Within ML-r2SCAN, from the Fermi surface, YNi3Al2 [Cmmm] is found to have a mean plasma energy ħω_p of 4.82 eV.